Neural-network predictions for known or invented materials (not first-principles results).

Within ML-r²SCAN+rVV10, MgSe (space group Pbcm) is found to have a shear wave velocity of 2.22 km s⁻¹. Within ML-DFT (r2SCAN), Ti8PdSi2Te4 (space group I-42m) is found to have a shear wave velocity of 2.88 km s⁻¹. Ti5ZnAl2 (space group I4/mmm) was studied in ML-DFT (r2SCAN), where its shear wave velocity equals 3.69 km s⁻¹. Ni2Te3O8 (space group C2/c) was studied in ML-DFT (r2SCAN), where its shear wave velocity equals 2.55 km s⁻¹. the La-Ru-Pd-Sn compound LaRuPdSn2 (space group I-4m2) was studied in ML-DFT (r2SCAN), where its shear wave velocity equals 2.13 km s⁻¹. the Gd-Y-Bi-Pt compound GdY2BiPt3 (space group P4/nmm) was studied in ML-DFT (r2SCAN), where its shear wave velocity equals 1.75 km s⁻¹. Within ML-DFT (r2SCAN), the Ca-Ni-Zn compound Ca3Ni6Zn2 (space group Im-3m) is found to have a shear wave velocity of 2.81 km s⁻¹. Within ML-DFT (r2SCAN), the Hf-Mn-Zn compound HfMnZn4 (space group F-43m) is found to have a shear wave velocity of 2.67 km s⁻¹.